Estimated by a model fitted to DFT

We ran ML-r2SCAN+rVV10 on a Mo₃B₂(100)/K₂Te(110) junction (remark: this method failed a lab check: work of separation) and found that its interfacial work of separation is 1.23 J m⁻². We ran ML-r2SCAN+rVV10 on a KNdS₂(101̄4)/AgAlO₂(101̄0) junction and found that its interfacial work of separation is 0.73 J m⁻². We ran ML-r2SCAN+rVV10 on a NiAl(110) coating on NiGe(210) (remark: this method has passed no lab check, and failed one on pairs that react) and found that its interfacial work of separation is 2.29 J m⁻². We ran ML-r2SCAN+rVV10 on a Pt₃Ge(211)/ScSi(010) junction and found that its interfacial work of separation is 3.67 J m⁻². When a TaAs(103)/TiAl(001) junction is calculated with ML-r2SCAN+rVV10, the interfacial work of separation is 4.09 J m⁻². When a TaO₂(110)/VTc(111) junction is calculated with ML-r2SCAN+rVV10, the interfacial work of separation is 2.65 J m⁻². We ran ML-r2SCAN+rVV10 on Cmcm YSi(001) on Pm-3m RbAu(110) (remark: this method failed a lab check: work of separation) and found that its interfacial work of separation is 1 J m⁻². When Fm-3m CoSi2(110) on Cmcm BaPd(111) is calculated with ML-r2SCAN+rVV10, the interfacial work of separation is 2.18 J m⁻². When a Pd₄Se(001)/HfSi(210) junction is calculated with ML-r2SCAN+rVV10, the interfacial work of separation is 4.08 J m⁻². We ran ML-r2SCAN+rVV10 on an Ag(001) coating on Al-terminated AlB₂(0001) (remark: this method has passed no lab check, and failed one on pairs that react) and found that its interfacial work of separation is 2.19 J m⁻². When a hexagonal NbN(101̄2)/YCu₅(101̄0) junction is calculated with ML-r2SCAN+rVV10, the interfacial work of separation is 3.5 J m⁻². We ran ML-r2SCAN+rVV10 on an Y(0001) coating on MgTiO₃(101̄4) (remark: this method failed a lab check: a work of adhesion's change between two substrates) and found that its interfacial work of separation is 1.93 J m⁻². We ran ML-r2SCAN+rVV10 on F-43m InP(100) on F-43m AlAs(100) and found that its interfacial work of separation is 2.65 J m⁻². We ran ML-r2SCAN+rVV10 on a MgB₄(101)/HfPdSn(100) junction and found that its interfacial work of separation is 2.02 J m⁻². We ran ML-r2SCAN+rVV10 on a TaN(112̄0) (P6̄2m)/CaGa₄O₇(100) junction (remark: this method failed a lab check: work of separation) and found that its interfacial work of separation is 1.72 J m⁻². We ran ML-r2SCAN+rVV10 on a Fe(111)/CaAgAs(0001) junction (remark: this method failed a lab check: work of separation) and found that its interfacial work of separation is 1.49 J m⁻². When a FeSn(202̄1)/SrAs(101̄0) junction is calculated with ML-r2SCAN+rVV10 (remark: this method failed a lab check: work of separation), the interfacial work of separation is 1.38 J m⁻². We ran ML-r2SCAN+rVV10 on a Sr₄P₂O(101)/Ba₂PCl(011̄2) junction and found that its interfacial work of separation is 0.97 J m⁻². We ran ML-r2SCAN+rVV10 on a ThRh₃(110)/rhombohedral Al₂O₃(0001) junction (remark: this method failed a lab check: work of separation) and found that its interfacial work of separation is 2.24 J m⁻². We ran ML-r2SCAN+rVV10 on Fm-3m YB12(100) on P21/c Pd7Se2(10-1) and found that its interfacial work of separation is 2.85 J m⁻². When P6/mmm YGa2(10-11) on Fm-3m LaSe(100) is calculated with ML-r2SCAN+rVV10, the interfacial work of separation is 1.22 J m⁻². We ran ML-r2SCAN+rVV10 on an Ir(111)/Bi(011̄2) junction and found that its interfacial work of separation is 2.68 J m⁻². When an YGa₂(112̄0)/Bi₂Ru₂O₇(111) junction is calculated with ML-r2SCAN+rVV10, the interfacial work of separation is 2.78 J m⁻². We ran ML-r2SCAN+rVV10 on Fd-3m HfMo2(110) on Pm-3m FeCo(110) and found that its interfacial work of separation is 4.45 J m⁻². We ran ML-r2SCAN+rVV10 on a LiGa(111)/NiPS₃(001) junction (remark: this method failed a lab check: work of separation) and found that its interfacial work of separation is 0.66 J m⁻². When a Ta₃B₂(110)/Mo₃B₂(110) junction is calculated with ML-r2SCAN+rVV10, the interfacial work of separation is 7.66 J m⁻². When R-3m Y2C(0001) on Ibam Ba2ZnAs2(110) is calculated with ML-r2SCAN+rVV10 (remark: this method failed a lab check: work of separation), the interfacial work of separation is 0.91 J m⁻². We ran ML-r2SCAN+rVV10 on Pm-3m TiRu(110) on Fd-3m LuIr2(110) and found that its interfacial work of separation is 4.88 J m⁻². When Pnnm CrB4(001) on P63/mmc Ti3SiC2(0001) is calculated with ML-r2SCAN+rVV10, the interfacial work of separation is 5.2 J m⁻². We ran ML-r2SCAN+rVV10 on a CuZn(110) coating on ε-TaN-type TaN(112̄0) (remark: this method has passed no lab check, and failed one on pairs that react) and found that its interfacial work of separation is 1.86 J m⁻². When P63/mmc WB2(0001) on R-3m KPrTe2(10-14) is calculated with ML-r2SCAN+rVV10 (remark: this method failed a lab check: work of separation), the interfacial work of separation is 1.68 J m⁻². We ran ML-r2SCAN+rVV10 on an Ag(110)/Ti₃Ge(110) junction and found that its interfacial work of separation is 2.32 J m⁻².